Surrogate-model predictions

ZrN (Fm-3m), Ge_Zr–V_Zr pair, rock-salt by ML-r2SCAN => migration enthalpy 3.13 eV
3C-SiC, Cu(i), q = 0 by ML-HSE06 => kinetic barrier to long-range diffusion 1.49 eV
GaP, 0 state of the interstitial Co atom, zinc-blende by ML-predicted r2SCAN => migration barrier 0.43 eV
rutile SnO2, As atom at an interstitial site with charge -1 by ML-predicted HSE06 => diffusion barrier 0.9 eV
ZnTe, Ti_Zn–V_Zn complex, q = -2, zinc-blende by ML-estimated r2SCAN => hopping barrier for long-range diffusion 1.46 eV
SiGe (F-43m), La migration by the interstitial mechanism, ordered zinc-blende, charge +3 by ML-estimated r2SCAN => kinetic barrier to long-range diffusion 1.4 eV
BeO, F_O with a neighbouring V_O, q = -1, wurtzite by ML-estimated r2SCAN => kinetic barrier to long-range diffusion 5.18 eV
GeO2 (P42/mnm), In in interstitial configuration in the +1 charge state, rutile by surrogate HSE06 => long-range migration barrier 0.58 eV
AlN (P63mc), interstitial Pt atom with charge +2, wurtzite by ML-r2SCAN => hopping barrier for long-range diffusion 1.65 eV
polar orthorhombic HfO2, N on interstitial sites carrying total charge +3 by ML-estimated r2SCAN => energy barrier for diffusion (excluding formation) 1.08 eV
hexagonal La2O3, vacancy-mediated Cl_O (V_O partner) with charge +1 by ML-estimated HSE06 => rate-limiting migration barrier 2.68 eV
ZrO2, Te on interstitial sites with charge +2, monoclinic by surrogate r2SCAN => activation energy for migration 2.5 eV
MoS2 (P63/mmc), interstitial Cl, q = +1, bulk 2H by surrogate HSE06 => kinetic barrier to long-range diffusion 0.63 eV
SiO2, 0 state of Cu atom at an interstitial site, α-quartz by surrogate r2SCAN => migration enthalpy 0.14 eV
YF3 (Pnma), hafnium migration by the interstitial mechanism, orthorhombic, charge +2 by ML-estimated HSE06 => activation energy for migration 1.82 eV
TiSi2, Cd_Ti with a neighbouring V_Ti, C54 by ML-r2SCAN => migration barrier 4.01 eV
BAs (F-43m), Ge migration by the interstitial mechanism, zinc-blende, charge +2 by surrogate HSE06 => hopping barrier for long-range diffusion 1.99 eV
Y3Al5O12, +3 state of Ga on interstitial sites, garnet by surrogate r2SCAN => migration enthalpy 0.9 eV
ZnS (F-43m), interstitial La atoms in charge state +3, zinc-blende by ML-estimated r2SCAN => long-range migration barrier 1.32 eV
GaAs, Pd interstitial carrying total charge 0, zinc-blende by ML-estimated r2SCAN => energy barrier for diffusion (excluding formation) 0.38 eV
fcc Al, vacancy-mediated Ba_Al (V_Al partner) by estimated r2SCAN => kinetic barrier to long-range diffusion 1.65 eV
In2O3 (Ia-3), Pd migration by the interstitial mechanism, bixbyite, charge 0 by estimated r2SCAN => migration barrier 0.79 eV
zircon, ZrSiO4, mobile interstitial Sn carrying total charge +4 by estimated r2SCAN => migration barrier 1.29 eV
C (Fd-3m), vacancy-assisted Sr on C sites (with V_C) [+2], diamond-cubic by estimated HSE06 => energy barrier for diffusion (excluding formation) 8.69 eV